Estimated by a model fitted to DFT

compound; functional; remark; result
Sb2Te(0001)/OsAl2(001) interface; ML-predicted r²SCAN+rVV10; this method failed a lab check: work of separation; interface separation energy 1.08 J/m^2
Al(111) on NbC(110) (rock salt structure); ML-predicted r²SCAN+rVV10; this method has passed no lab check, and failed one on pairs that react; work of interfacial separation per unit area 3.39 J/m^2